Estimates, from a fitted model

# ML-estimated band gap energy [electron volts]
Ag₃NbS₂.₈₂Te₁.₁₈ = 2.0
SnNb₂O₅.₆₄Se₀.₃₆ = 2.0
NaCr2O5 = 1.1
Y₂Cr₄Pb₄S₁₃ (space group Pbam, no. 55) = 1.0
NaIn₄.₈₅Ho₀.₁₅S₈ = 2.2
Al₁.₇In₀.₃O₃ = 6.1
TlKO4 = 2.9
AgHg₂PO₅ = 2.7
Ti₀.₆₁Ir₀.₃₉O₂ = 0.9
Zn₂TeRuO₇ = 1.8
Ba2.94Eu0.06P14 = 1.7
Na2GeSe3 = 2.4
MnPtTeO₆ = 1.9
Na2MnSn3S8 = 1.7
Ba3Hf3Co6N10 = 0.78
Sr2Mn2Sb2O = 0.70